Surrogate-model predictions

Q: What does estimated r²SCAN+rVV10 give for the Nb3B2(110)/HoTl(110) interface?
A: The work of separation is 3.2 J/m².